Machine-learning estimates, not calculations

compound; method; remark; result
TiAl-terminated Ti3AlN(111)–Cu(111) interface; ML-estimated r²SCAN+rVV10; this method has passed no lab check, and failed one on pairs that react; work of separation (WoS) 3.69 J m⁻²
P42/mnm MoO2(100)/Cm AlGa3N4(010) [wurtzite (11-20)] junction; ML-estimated r²SCAN+rVV10; this method failed a lab check: work of separation; work of interfacial separation 1.1 J m⁻²
P63/mmc Ru(0001)/I-42d MgGeP2(100) junction; ML-estimated r²SCAN+rVV10; this method failed a lab check: work of separation; work of interfacial separation 2.99 J m⁻²
I-42d ZnCN2(110)/I-42m Cu2ZnGeSe4(101) junction; ML-estimated r²SCAN+rVV10; -; work of interfacial separation 0.84 J m⁻²
P63/mmc Zr(0001) on I4/mmm ZrH2(101); ML-estimated r²SCAN+rVV10; -; work of interfacial separation 2.73 J m⁻²
YB-terminated YB2(11−21)–Rh(001) interface; ML-estimated r²SCAN+rVV10; this method has passed no lab check, and failed one on pairs that react; work of separation (WoS) 4.86 J m⁻²
P-3m1 PtTe2(0001)/Fm-3m RbBr(110) junction; ML-estimated r²SCAN+rVV10; this method failed a lab check: work of separation; work of interfacial separation 0.23 J m⁻²
Fd-3m NdMg2(111) on R-3m PtTe(0001); ML-estimated r²SCAN+rVV10; -; work of interfacial separation 2 J m⁻²
Pnma TiSi(110)/Fm-3m NaH(100) junction; ML-estimated r²SCAN+rVV10; this method failed a lab check: work of separation; work of interfacial separation 0.85 J m⁻²
Mo(110) on SrF2(110) (fluorite structure); ML-estimated r²SCAN+rVV10; this method failed a lab check: a work of adhesion's change between two substrates; work of separation (WoS) 0.47 J m⁻²
P-3m1 MgBe2N2(0001) on Pbcn MgNb2O6(100); ML-estimated r²SCAN+rVV10; -; work of interfacial separation 1.33 J m⁻²
P63/mmc Cd(10-10) on Fm-3m Fe3Al(110); ML-estimated r²SCAN+rVV10; -; work of interfacial separation 2.15 J m⁻²